Q: What does ML-DFT (r2SCAN) give for the (10-13) surface plane of trigonal Zr2BaP3 in P-3m1, trigonal?
A: The workfunction is 3.08 eV.

Task: estimate the ML-DFT (r2SCAN) result for SiO2 with a NiSi3 metal gate (remark: a learned potential made the glass).
Answer: work per unit area to separate the interface without relaxation 0.60 J m⁻²

Q: What does ML-DFT (r2SCAN) give for the (20-21) surface of BiV2S4 in P-3m1?
A: The workfunction is 5.03 eV.

Q: What does ML-r²SCAN+rVV10 with HSE06 band edges give for ML α-In2Se3 (tetrahedral In down) supported on IrO2(110) (remark: this method failed a lab check)?
A: The n-type Schottky barrier is 0.74 eV.